Estimates, from a fitted model

For each compound: ML-estimated second-order elastic constant C13 [GPa]; ML-estimated bulk modulus [GPa]; ML-estimated formation enthalpy per atom [eV/atom]; ML-estimated volume per atom [Å³/atom]
EuFePO (P4/nmm): 52, 82, -1.87, 16.38
In0.75Mg0.25: 33.6, 41.1, -0.11, 24.4
La1.56Sr0.44CuO4: 96, 126, -2.81, 13.25
Ga0.85In0.15N: 103, 181, -0.61, 12.01
Zr0.95Ce0.05O2: 74, 170, -3.81, 11.55
Mn0.4Ni0.6F2: 84, 103, -2.56, 11.83
chromous oxide (CrO): 117, 150, -1.94, 10.27
ReZr2: 102, 141, -0.27, 20.0
YRh6Ge4: 141, 181, -0.73, 15.23
CCa0.01Mg0.009Ni0.001O3Zn0.98 (R-3c): 81, 126, -1.72, 9.43
TiO1.9H0.1: 129, 175, -3.16, 11.20
K5Ga6Ni3: 12.9, 25.3, -0.22, 27.2
Sr6Ti5SiO18: 112, 170, -3.44, 11.76
Zn0.97Sr0.03O2H2: 24.7, 38.0, -1.38, 10.55
LiCa3RuSe6: 29.8, 48.1, -1.42, 23.7
CrCO3: 88, 125, -1.87, 9.39
F15GdRb6Sb2: 18.4, 26.2, -3.02, 19.39
Na0.9K0.1NO3: 17.1, 24.2, -0.98, 12.98
Al4Si3: 43.1, 81, -0.04, 19.13
LaIr2P2C: 117, 168, -0.81, 16.10
Zr3P2: 91, 142, -1.38, 18.34
Ba3Lu4S9: 34.1, 60, -2.38, 26.0
Si4Ni4Sm: 97, 152, -0.65, 13.76